ML estimates for known or invented materials (not first-principles results):

We ran ML-r2SCAN meta-GGA on orthorhombic Ca3Ge2Hf2Ti (Amm2) and found that its ε″ (interband, 3 eV) is 11.